formula & symmetry & system & theory & remark & result \\
\hline
Fm-3m NaCl(100) on Pnma CaTiO3(001), fit 2 & - & - & ML-r²SCAN+rVV10 with HSE06 band edges & - & band offset VBM(NaCl) − VBM(CaTiO₃) -0.79 eV \\
KBa₂PaO₅ & Immm & - & ML-r²SCAN & - & hole mass 2.26 m_0 \\
crystalline YPd gate electrode on ZrO₂ & - & - & ML-r²SCAN & a learned potential made the glass & work of separation W_sep without relaxation 3.80 J/m2 \\
ScGe deposited on Si(111), with segregated Sr & - & - & ML-r²SCAN with HSE06 band edges & this method failed a lab check & electron Schottky barrier 0.36 eV \\
K2Mg7Sn2As8 & P-4m2 & (001) surface & ML-r²SCAN+rVV10 & - & ionization potential 2.17 eV \\
amorphous Si17Se52S31 & - & - & ML-r²SCAN+rVV10 & a learned potential made the glass & density (d) 3.11 g cm⁻³ \\
cubic CaF₂(111)/rhombohedral HgIn(011̄2) & - & - & ML-r²SCAN+rVV10 & this method failed a lab check & separation work 0.40 J/m2 \\
Li₉Y₂Sc₃Bi₆SeS₂₀ & P1̄ & - & ML-r²SCAN+rVV10 & without LO-TO splitting & highest-frequency Γ mode without LO–TO splitting 371 cm⁻¹ \\
Mg2ScCr3S8 & R-3m & - & ML-r²SCAN and PBEsol+U & - & ε(0) 11.8 \\
WNi3P4 & C2/m & - & ML-r²SCAN & - & plasma frequency 3.51 eV \\
RuPS & P21/c & interstitial H & ML-r²SCAN with HSE06 band edges & further charges may be stable & (0/-1) defect level above the top of the valence band 1.03 eV \\
Cu₂MgSiO₄ & I4̄2m & neutral V_O defect, O-rich chemical potentials & ML-r²SCAN+rVV10 & - & E_f 4.68 eV \\
ordered CdS₀.₇₅Se₀.₂₅ & Pmm2 & F_S defect & an ML model of the study of a defect (r²SCAN+rVV10, against HSE06's band edges, with one trapped carrier's self-interaction removed) & further charges may be stable & energy of formation of the defect with the Fermi energy at the gap centre, in the growth limit that favours it 0.56 eV \\
Ge₄(CO₃)Br₆·H₂O & P2₁/m & - & ML-HSE & - & estimated bandgap 3.78 eV \\
Mg₂BeSi₂O₇ & C2/c & for T = 300 K & ML-r²SCAN & - & monoisotopic lattice thermal conductivity 7.7 W/mK \\
orthorhombic BaTiO₃(010) on an orthorhombic PbZrO₃(100) substrate & - & - & ML-r²SCAN+rVV10 with HSE06 band edges & - & band offset VBM(BaTiO₃) − VBM(PbZrO₃) -1.59 eV \\
ordered Mg₀.₁₂₅Zn₀.₈₇₅O & P3m1 & Ru_Mg defect & ML-r²SCAN with HSE06 band edges & further charges may be stable & (+1/0) defect level above the top of the valence band 2.37 eV \\
TcAu gate electrode on ZrO₂ & - & - & ML-r²SCAN & a learned potential made the glass & work of separation W_sep without relaxation 0.81 J/m2 \\
CaZnAg₄Ge₂Se₆S₂ & P2/c & - & ML-r²SCAN & - & high-frequency dielectric constant ε_∞ (r2SCAN) 7.42 \\
orthorhombic MgB₇(010) on a tetragonal TeO₂(101) substrate, coincidence cell 2 & - & - & ML-r²SCAN+rVV10 with HSE06 band edges & - & band offset VBM(MgB₇) − VBM(TeO₂) 2.01 eV \\
TlGaGeF6 & P3m1 & - & ML-r²SCAN+rVV10 & - & estimated bandgap 4.60 eV \\
Sc4Co3Pt & R-3m & - & ML-r²SCAN & - & room-temperature resistivity 9.2 uOhm cm \\
orthorhombic Si₂N₂O(110)/tetragonal Sr₃Ti₂O₇(001) & - & - & ML-r²SCAN+rVV10 & this method failed a lab check & separation work 2.14 J/m2 \\
Ca₂NiSi₃ & C222₁ & neutral V_Ca defect, Ca-rich chemical potentials & ML-r²SCAN & - & E_f 3.22 eV \\